Surrogate-model predictions

cubic TiC(100) deposited on orthorhombic ThSe2(100) was studied in surrogate r²SCAN+rVV10 (remark: this method failed a lab check: work of separation), where its work of separation (WoS) equals 0.4 J/m2.
a Tl(0001)/N-terminated Ta2N(0001) stack was studied in surrogate r²SCAN+rVV10 (remark: this method has passed no lab check, and failed one on pairs that react), where its interfacial cleavage energy equals 0.9 J/m2.
hexagonal Mg(10-10) deposited on β-PbF2(111) was studied in surrogate r²SCAN+rVV10 (remark: this method failed a lab check: work of separation), where its work of separation (WoS) equals 0.8 J/m2.
Within surrogate r²SCAN+rVV10, an Al(111)/Al-terminated V2AlC(0001) stack (remark: this method has passed no lab check, and failed one on pairs that react) is found to have an interfacial cleavage energy of 2.3 J/m2.
Within surrogate r²SCAN+rVV10, B2 TiRe(111) deposited on orthorhombic TiGe2(010) is found to have a work of separation (WoS) of 4.6 J/m2.
Within surrogate r²SCAN+rVV10, a CuAu(101)/AlPO4(10−12) stack (remark: this method failed a lab check: a work of adhesion's change between two substrates) is found to have an interfacial cleavage energy of 0.6 J/m2.
Within surrogate r²SCAN+rVV10, cubic LaCd(111) deposited on tetragonal NbPd3(112) is found to have a work of separation (WoS) of 2.7 J/m2.
Cmcm ZrGe2(010) on I-42d CuInTe2(001) was studied in surrogate r²SCAN+rVV10 (remark: this method failed a lab check: work of separation), where its work of separation (WoS) equals 1.6 J/m2.
D8m V5Si3(100) deposited on hexagonal Ru(10-11) was studied in surrogate r²SCAN+rVV10, where its work of separation (WoS) equals 5.6 J/m2.
Within surrogate r²SCAN+rVV10, a Ti(0001)/Al-terminated Ta2AlC(0001) stack (remark: this method has passed no lab check, and failed one on pairs that react) is found to have an interfacial cleavage energy of 3.9 J/m2.
Fd-3m LaPt2(111) on Fd-3m YPt2(111) was studied in surrogate r²SCAN+rVV10, where its work of separation (WoS) equals 3.8 J/m2.
ZrSi2-type HfGe2(010) deposited on L12 ThRh3(110) was studied in surrogate r²SCAN+rVV10, where its work of separation (WoS) equals 4.2 J/m2.
P6/mmm YSi2(10-10) on P-4m2 CdZnTe2(001) [zincblende (100)] was studied in surrogate r²SCAN+rVV10 (remark: this method failed a lab check: work of separation), where its work of separation (WoS) equals 0.6 J/m2.
hexagonal WN(10-10) deposited on orthorhombic AlTaO4(010) was studied in surrogate r²SCAN+rVV10 (remark: this method failed a lab check: work of separation), where its work of separation (WoS) equals 1 J/m2.
orthorhombic YGe(001) deposited on hexagonal ScB2(10-11) was studied in surrogate r²SCAN+rVV10, where its work of separation (WoS) equals 2 J/m2.
I4/mcm W5Si3(101) on Pnnm FeP2(001) was studied in surrogate r²SCAN+rVV10 (remark: this method failed a lab check: work of separation), where its work of separation (WoS) equals 4.2 J/m2.
Within surrogate r²SCAN+rVV10, a Na(110)/Sr-terminated SrZrO3(101) stack (remark: this method failed a lab check: a work of adhesion's change between two substrates) is found to have an interfacial cleavage energy of 0.5 J/m2.
Within surrogate r²SCAN+rVV10, cubic Laves phase YNi2(110) deposited on scheelite-type CaZnF4(001) (remark: this method failed a lab check: work of separation) is found to have a work of separation (WoS) of 1.9 J/m2.
rhombohedral MgPdF6(01-12) deposited on monoclinic MgV2O6(001) was studied in surrogate r²SCAN+rVV10, where its work of separation (WoS) equals 0.4 J/m2.
cubic LaCd(110) deposited on β-Mg2V2O7(001) was studied in surrogate r²SCAN+rVV10 (remark: this method failed a lab check: work of separation), where its work of separation (WoS) equals 1.7 J/m2.
Within surrogate r²SCAN+rVV10, orthorhombic Nb2B3(010) deposited on marcasite-type NiSb2(101) is found to have a work of separation (WoS) of 2.8 J/m2.
cubic CoAl(110) deposited on zinc-blende BeTe(111)B was studied in surrogate r²SCAN+rVV10 (remark: this method failed a lab check: work of separation), where its work of separation (WoS) equals 1.2 J/m2.
cubic PtSn2(110) deposited on MAX-phase Ti2GaN(10-11) was studied in surrogate r²SCAN+rVV10, where its work of separation (WoS) equals 2 J/m2.
C2/m Pt3Si(10-1) on Pm-3m ThTe(110) was studied in surrogate r²SCAN+rVV10, where its work of separation (WoS) equals 3.4 J/m2.